Estimated by a model fitted to DFT

rhombohedral Ca2AsI (10-14) covered by NaCl-type NdSb (100) by surrogate r2SCAN+rVV10 (remark: this method failed a lab check: work of separation) → ideal work of separation 0.92 J m⁻²
cubic MgAu (110) covered by orthorhombic Nb5B6 (010) by surrogate r2SCAN+rVV10 → ideal work of separation 3 J m⁻²
Pm-3m TiRe(110) on I4/mmm PbF4(001) by surrogate r2SCAN+rVV10 (remark: this method failed a lab check: work of separation) → ideal work of separation 5.89 J m⁻²
Pm-3m KHgF3(110) on P3121 BeF2(10-11) by surrogate r2SCAN+rVV10 → ideal work of separation 1.2 J m⁻²
cubic Ge (111) covered by cubic GaP (111)B by surrogate r2SCAN+rVV10 → ideal work of separation 1.82 J m⁻²
Fm-3m ZrB12(111) on Pnma SnSe(100) by surrogate r2SCAN+rVV10 (remark: this method failed a lab check: work of separation) → ideal work of separation 1.13 J m⁻²
Ag(111) on Ti-ended Ti3SiC2(0001) (312 MAX structure) by surrogate r2SCAN+rVV10 (remark: this method has passed no lab check, and failed one on pairs that react) → ideal work of separation 3.31 J m⁻²
P63/mmc ScTe(10-10) on P-3m1 PdTe2(0001) by surrogate r2SCAN+rVV10 → ideal work of separation 0.67 J m⁻²